{"formula": "Tl2SrNpS4 (001) surface", "sg": "P2/m, no. 10", "xc": "an ML model of the study of adsorption in HSE06 (starting from r2SCAN's structures)", "ΔE_ads(OH) at the HSE06 level [eV]": 1.26}
{"formula": "ZrTa2Zn6", "sg": "P4/mmm, no. 123", "xc": "ML-DFT-r2SCAN", "modulus of rigidity (G) [GPa]": 70}
{"formula": "LuScAl2O6", "sg": "P21/m, no. 11", "xc": "ML-DFT-HSE06", "ε∞": 3.75}
{"formula": "ScAs3O9", "sg": "Cc", "xc": "ML-DFT-r2SCAN", "ε∞": 2.99}
{"formula": "Sc10CuSbS7", "sg": "Ibam", "xc": "ML-r2SCAN+D4", "ΔHf [eV atom⁻¹]": -1.71}
{"formula": "Pnnm Pd2B(110)/I-42d CuBSe2(110) stack", "xc": "ML-r2SCAN+rVV10", "remark": "this method failed a lab check", "W_sep [J/m^2]": 1.06}
{"formula": "P21/m Nb2Se3(10-1) on top of F-43m indium arsenide (110)", "xc": "ML-r2SCAN+rVV10 with HSE06 band edges", "remark": "this method failed a lab check", "φBn [eV]": -0.17}
{"formula": "La9Sc4Al8Ga2", "sg": "C2, no. 5", "xc": "ML-DFT-r2SCAN", "plasma frequency [eV]": 1.44}
{"formula": "junction between Zn0.4375Mg0.5625S0.875Se0.125 and germanium on Si0.5Ge0.5(001)", "xc": "ML-HSE06 + spin-orbit coupling", "remark": "this method failed a lab check", "hole barrier from Zn0.4375Mg0.5625S0.875Se0.125 into Ge [eV]": -2.40}
{"formula": "La2Mg2Ge5Au8 (010) surface", "sg": "P21212, no. 18", "xc": "ML-DFT-r2SCAN", "work function [eV]": 4.28}
{"formula": "Ca2Be6Zn15CdNiO25", "sg": "P1", "xc": "ML-DFT-r2SCAN", "bulk modulus B0 [GPa]": 152}
{"formula": "P-3m1 SnS2(0001) on Pa-3 MgTe2(110)", "xc": "ML-r2SCAN+rVV10", "remark": "this method failed a lab check", "W_sep [J/m^2]": 0.20}
{"formula": "aluminium hydride (11-1) surface", "sg": "C2/m, no. 12", "xc": "ML-DFT-PBEsol", "E_surf [J/m^2]": 0.36}
{"formula": "LaZr4Ge5", "sg": "I4/m, no. 87", "xc": "ML-DFT-r2SCAN", "ΔHf [eV atom⁻¹]": -0.81}
{"formula": "Sr2InAgTe2Se2 (10-1) surface", "sg": "P21/m, no. 11", "xc": "ML-r2SCAN+rVV10", "E_surf [J/m^2]": 0.47}
{"formula": "BYF", "sg": "C2/m, no. 12", "xc": "ML-DFT-r2SCAN", "CBM effective mass [m_e]": 1.30}
{"formula": "SrFe2P2", "sg": "I4/mmm, no. 139", "xc": "ML-DFT-r2SCAN", "plasma frequency [eV]": 1.17}
{"formula": "Sr(111) on LiTaO3(10−10) (lithium niobate structure)", "xc": "ML-r2SCAN+rVV10", "remark": "this method failed a lab check", "W_sep [J/m^2]": 1.33}
{"formula": "Mn2WF7", "sg": "C2, no. 5", "xc": "ML-r2SCAN+U", "estimated VBM–CBM gap [eV]": 3.24}
{"formula": "CsBa2SnSe4Cl", "sg": "I4/mcm, no. 140", "xc": "ML-r2SCAN+rVV10", "bulk modulus B0 [GPa]": 31.2}
{"formula": "CuAlTeSe", "sg": "I212121, no. 24", "xc": "ML-r2SCANh", "estimated VBM–CBM gap [eV]": 1.95}
{"formula": "P63/mmc Ti2AlN(0001) on Pca21 ZrO2(100)", "xc": "ML-r2SCAN+rVV10 with HSE06 band edges", "remark": "this method failed a lab check", "φBn [eV]": 0.88}
{"formula": "Lu2Si4O11", "sg": "C2/c, no. 15", "xc": "ML-GW (G0W0@r2SCAN)", "estimated VBM–CBM gap [eV]": 8.13}
{"formula": "Dy2HfMg4Cd2S11", "sg": "Pnc2, no. 30", "xc": "ML-r2SCAN+rVV10", "bulk modulus B0 [GPa]": 77}